Machine-learning estimates, not calculations

Formula; Functional; Remark; Result
orthorhombic BaTiO3(010)/orthorhombic CaSnO3(001) junction; ML-estimated r2SCAN+rVV10; -; work per unit area to separate the interface into two free surfaces 2.72 J m⁻²
cubic LuMg(100)/orthorhombic Co2Si(001) junction; ML-estimated r2SCAN+rVV10; -; work per unit area to separate the interface into two free surfaces 4.32 J m⁻²
rhombohedral YOF(0001)/tetragonal BiOCl(001) junction; ML-estimated r2SCAN+rVV10; -; work per unit area to separate the interface into two free surfaces 0.24 J m⁻²
Fm-3m ScS(100) on Pmc21 AlInN2(110) [wurtzite (10-10)]; ML-estimated r2SCAN+rVV10; this method failed a lab check: work of separation; work per unit area to separate the interface into two free surfaces 1.62 J m⁻²
tetragonal Hf5Te4(100)/cubic Ag(111) junction; ML-estimated r2SCAN+rVV10; -; work per unit area to separate the interface into two free surfaces 0.86 J m⁻²
tetragonal CoPt(001)/orthorhombic Cs2S(101) junction; ML-estimated r2SCAN+rVV10; this method failed a lab check: work of separation; work per unit area to separate the interface into two free surfaces 0.57 J m⁻²
P63/mmc Zr2InN(10-10) on Pm-3m Ca3SnO(110); ML-estimated r2SCAN+rVV10; this method failed a lab check: work of separation; work per unit area to separate the interface into two free surfaces 0.89 J m⁻²
P63/mmc Ti(10-10) on P-3m1 Li2CeP2(10-11); ML-estimated r2SCAN+rVV10; this method failed a lab check: work of separation; work per unit area to separate the interface into two free surfaces 2.83 J m⁻²
Im-3m Ta(110) on I4/mmm Cs2HgO2(110); ML-estimated r2SCAN+rVV10; this method failed a lab check: work of separation; work per unit area to separate the interface into two free surfaces 2.58 J m⁻²
Imma Ca3GeO(121) on R-3m SrCN2(01-12); ML-estimated r2SCAN+rVV10; -; work per unit area to separate the interface into two free surfaces 0.91 J m⁻²
P6/mmm TiB2(10-11) on Pm-3m CsAu(110); ML-estimated r2SCAN+rVV10; this method failed a lab check: work of separation; work per unit area to separate the interface into two free surfaces 1.07 J m⁻²
orthorhombic Pd3S(001)/tetragonal Ni3P(100) junction; ML-estimated r2SCAN+rVV10; -; work per unit area to separate the interface into two free surfaces 2.92 J m⁻²
cubic ZrB12(111)/cubic VRh3(100) junction; ML-estimated r2SCAN+rVV10; -; work per unit area to separate the interface into two free surfaces 5.81 J m⁻²
Al(111) in contact with TiB(210); ML-estimated r2SCAN+rVV10; this method has passed no lab check, and failed one on pairs that react; reversible work per unit area to separate the interface into two free surfaces 3.43 J m⁻²
Rh(001) on Al2O3(01−12) (corundum structure); ML-estimated r2SCAN+rVV10; this method failed a lab check: a work of adhesion's change between two substrates; reversible work per unit area to separate the interface into two free surfaces 1.8 J m⁻²
cubic Nb3Sn(110)/orthorhombic PbCl2(100) junction; ML-estimated r2SCAN+rVV10; this method failed a lab check: work of separation; work per unit area to separate the interface into two free surfaces 1.9 J m⁻²